Machine-learning estimates, not calculations

When the cubic PrB<sub>6</sub> (111)/hexagonal K<sub>3</sub>As (0001) interface is calculated with estimated r2SCAN+rVV10 (remark: this method failed a lab check: work of separation), the interfacial work of separation is 0.83 J m⁻².
We ran estimated r2SCAN+rVV10 on the D022 NbGa<sub>3</sub> (001)/hexagonal Mo<sub>2</sub>GaC (0001) interface and found that its interfacial work of separation is 4.78 J m⁻².
We ran estimated r2SCAN+rVV10 on the cubic Li<sub>2</sub>Te (111)/wurtz-stannite Cu<sub>2</sub>HgSiSe<sub>4</sub> (010) interface and found that its interfacial work of separation is 0.35 J m⁻².
When I41md NbAs(101) on I4/mcm Zr2Si(001) is calculated with estimated r2SCAN+rVV10, the interfacial work of separation is 3.65 J m⁻².
When the monoclinic Nb<sub>2</sub>Se (001)/L21 Co<sub>2</sub>FeAl (111) interface is calculated with estimated r2SCAN+rVV10, the interfacial work of separation is 2.29 J m⁻².
When the hexagonal InGaO<sub>3</sub> (0001)/fluorite-type HgF<sub>2</sub> (111) interface is calculated with estimated r2SCAN+rVV10, the interfacial work of separation is 1.38 J m⁻².
When the trigonal CuScS<sub>2</sub> (11-20)/hexagonal Al<sub>5</sub>C<sub>3</sub>N (0001) interface is calculated with estimated r2SCAN+rVV10, the interfacial work of separation is 0.96 J m⁻².
When the cubic TbHg (100)/tetragonal Fe<sub>2</sub>B (001) interface is calculated with estimated r2SCAN+rVV10, the interfacial work of separation is 4.14 J m⁻².
We ran estimated r2SCAN+rVV10 on Im-3m V(100) on Fm-3m PbTe(100) (remark: this method failed a lab check: work of separation) and found that its interfacial work of separation is 2.02 J m⁻².
We ran estimated r2SCAN+rVV10 on the Heusler Co<sub>2</sub>FeGa (111)/fcc Al (111) interface and found that its interfacial work of separation is 4.18 J m⁻².
We ran estimated r2SCAN+rVV10 on the tetragonal TiAlN<sub>2</sub> (001) [rock salt (100)]/cubic Li<sub>2</sub>Se (110) interface (remark: this method failed a lab check: work of separation) and found that its interfacial work of separation is 0.86 J m⁻².
We ran estimated r2SCAN+rVV10 on the tetragonal ZrH<sub>2</sub> (101)/oP<sub>10</sub>-CrB<sub>4</sub> (100) interface and found that its interfacial work of separation is 4.21 J m⁻².